Machine-learning estimates, not calculations

{"formula": "Fm3̄m Al(110) on top of Pm3̄m ScRh₃(100)", "xc": "surrogate r²SCAN+rVV10", "ideal work of separation (W_sep) [J/m2]": 5.44}
{"formula": "Pm-3m BaMoO3(100) on Pnma CaZrO3(010)", "xc": "surrogate r²SCAN+rVV10", "remark": "this method failed a lab check: work of separation", "ideal work of separation (W_sep) [J/m2]": 2.69}
{"formula": "P6₃/mmc Na₃P(0001) on top of Fm3̄m LiCl(100)", "xc": "surrogate r²SCAN+rVV10", "ideal work of separation (W_sep) [J/m2]": 0.3}
{"formula": "P6₃/mmc Nb₄AlC₃(0001) on top of P2₁2₁2 Pd₇Se₄(110)", "xc": "surrogate r²SCAN+rVV10", "ideal work of separation (W_sep) [J/m2]": 3.8}
{"formula": "Im3̄m Mo(110) on top of Immm Nb₃B₄(001)", "xc": "surrogate r²SCAN+rVV10", "ideal work of separation (W_sep) [J/m2]": 4.7}
{"formula": "P63/mmc Na3As(0001) on P-3m1 ZrS2(0001)", "xc": "surrogate r²SCAN+rVV10", "ideal work of separation (W_sep) [J/m2]": 0.66}
{"formula": "Fm-3m ThO2(110) on Fm-3m CdF2(110)", "xc": "surrogate r²SCAN+rVV10", "ideal work of separation (W_sep) [J/m2]": 2.23}
{"formula": "Pm-3m FeRh(110) on P6/mmm La10Si8O3(10-10)", "xc": "surrogate r²SCAN+rVV10", "ideal work of separation (W_sep) [J/m2]": 2.5}
{"formula": "P3₁21 GaPO₄(0001) on top of Fd3̄m Ge(100)", "xc": "surrogate r²SCAN+rVV10", "ideal work of separation (W_sep) [J/m2]": 1.29}
{"formula": "I4/m Ti₅Se₄(110) on top of R3̄m NaHF₂(011̄2)", "xc": "surrogate r²SCAN+rVV10", "remark": "this method failed a lab check: work of separation", "ideal work of separation (W_sep) [J/m2]": 0.5}
{"formula": "Pm3̄m LuMg(111) on top of Cmcm ZrSi(010)", "xc": "surrogate r²SCAN+rVV10", "ideal work of separation (W_sep) [J/m2]": 2.21}
{"formula": "Pmmn RuB₂(100) on top of F4̄3m InSb(110)", "xc": "surrogate r²SCAN+rVV10", "remark": "this method failed a lab check: work of separation", "ideal work of separation (W_sep) [J/m2]": 1.35}
{"formula": "Fd3̄m LaRu₂(111) on top of Fddd TiSi₂(010)", "xc": "surrogate r²SCAN+rVV10", "ideal work of separation (W_sep) [J/m2]": 3.49}
{"formula": "I4/mmm Mn₂Au(001) on top of Cmcm InI(111)", "xc": "surrogate r²SCAN+rVV10", "remark": "this method failed a lab check: work of separation", "ideal work of separation (W_sep) [J/m2]": 1.35}
{"formula": "Pnma Co₂Si(001) on top of R3̄m MgCN₂(112̄0)", "xc": "surrogate r²SCAN+rVV10", "remark": "this method failed a lab check: work of separation", "ideal work of separation (W_sep) [J/m2]": 0.89}
{"formula": "Fm3̄m LaTe(100) on top of Pnma CaSc₂O₄(001)", "xc": "surrogate r²SCAN+rVV10", "remark": "this method failed a lab check: work of separation", "ideal work of separation (W_sep) [J/m2]": 0.94}